Te<sub>0.55</sub>S<sub>0.24</sub>Ge<sub>0.21</sub> glass by an ML model of a learned potential => volumetric mass density 4.61 g cm⁻³
amorphous Si58Mg42 oxynitride with 33% N by an ML model of a learned potential => volumetric mass density 2.76 g cm⁻³
amorphous Al69Si23Sr8 oxide by an ML model of a learned potential => volumetric mass density 2.89 g cm⁻³
silicon magnesium scandium oxynitride glass (Si<sub>0.51</sub>Mg<sub>0.25</sub>Sc<sub>0.24</sub>O<sub>1.289</sub>N<sub>0.227</sub>) by an ML model of a learned potential => volumetric mass density 2.90 g cm⁻³
silicon yttrium titanium oxynitride glass (Si<sub>0.77</sub>Y<sub>0.16</sub>Ti<sub>0.07</sub>O<sub>1.568</sub>N<sub>0.234</sub>) by an ML model of a learned potential => volumetric mass density 2.86 g cm⁻³
amorphous As20Ge2Te48Sb30 by an ML model of a learned potential => volumetric mass density 5.82 g cm⁻³
amorphous Al58Y28Si14 oxide by an ML model of a learned potential => volumetric mass density 3.55 g cm⁻³
amorphous Si32Sb17Te35Se16 by an ML model of a learned potential => volumetric mass density 4.34 g cm⁻³